# Neural-network predictions for known or invented materials (not calculations)

At the ML-DFT (r2SCAN) level, FTiPd2 (P4/mmm) shows a longitudinal sound velocity of 4.80 km s⁻¹.

At the ML-DFT (r2SCAN) level, LiCdN (F-43m) shows a highest piezoelectric harvester figure of merit of 0.76 GPa.

According to ML-r2SCAN+rVV10 shifted to the HSE06 gap, Pb4SiS6 (Cc) has a linear absorption coefficient (direct transitions, 589 nm) of 0.0 per μm.

According to ML-DFT (r2SCAN), Sr4BSe3 (No. 65) has an imaginary permittivity ε″ at 633 nm of 2.8.